Formula & Space group & Case & Functional & Remark & Result \\
\hline
Al₁₆Cd₈SiSn₇As₃₂ & R3̄m & - & ML-r²SCAN+rVV10 & - & orientation-averaged linear expansion coefficient α(300 K) 5.1 ×10⁻⁶ K⁻¹ \\
amorphous Si72Ga28 oxynitride with 26% N & - & - & ML-DFT (r2SCAN) & a learned potential made the glass & dielectric constant κ (static) 6.59 \\
Cd₂Te₂AsP₃ & C2 & Cd-site vanadium & ML-hybrid DFT (HSE06) & further charges may be stable & donor level (+/0) above Ev 0.54 eV \\
largely disordered HfPb deposited on a-Al₂O₃ & - & - & ML-DFT (r2SCAN) & a learned potential made the glass; this method failed a lab check & effective metal work function 3.76 eV \\
Cs₅V₂Se₆ & P1 & - & ML-DFT (r2SCAN) & - & isotopically pure average lattice thermal conductivity at 300 K (r2SCAN, BTE) 0.298 W/mK \\
BiLuO₃ & P1̄ & - & ML-DFT (r2SCAN) & - & formation enthalpy -2.54 eV/atom \\
Au solute in Pd at 900 K & - & - & ML-DFT (r2SCAN) & - & free energy of solute segregation to grain boundaries -0.14 eV \\
amorphous antimony-phosphorus-selenium (33 at.% Sb, 19 at.% P and 48 at.% Se) & - & - & ML-r²SCAN+rVV10 & a learned potential made the glass & Young's modulus 20.8 GPa \\
ML GeS/ZrC(100) interface & - & - & ML-r²SCAN+rVV10 with HSE06 band edges & this method failed a lab check & electron Schottky barrier 1.21 eV \\
Au2Bi on ZnO(10-10) & - & - & ML-DFT (r2SCAN) & - & γ_int 0.69 J/m2 \\
ZnAlON & Pmc2₁ & Cr_Al center & ML-DD-RSH-CAM & further charges may be stable & donor level (+/0) above Ev 2.30 eV \\
Sc15SnGe32 & Cm & - & ML-DFT (r2SCAN) & - & bulk modulus B 85 GPa \\